Estimated by a model fitted to DFT

| formula | space group | system | functional | remark | result |
|---|---|---|---|---|---|
| rhombohedral LaAlO₃ | - | interstitial vanadium diffusion, q=+5 | estimated HSE06 | - | migration barrier 2.75 eV |
| bulk 2H-MoS₂ | - | interstitial vanadium diffusion, q=+1 | ML-predicted r²SCAN | - | migration barrier 1.21 eV |
| 2H-WSe₂ | - | defect pair of substitutional Fe on the W site and a W vacancy | surrogate HSE06 | - | binding energy (positive if they attract) (Fermi level at the valence band's top) 0.44 eV |
| HfO2 | Pca21 | Mg on Hf's site next to S on O's site | estimated HSE06 | shallow levels aren't counted | transition level above valence band (0/-2) 2.6 eV |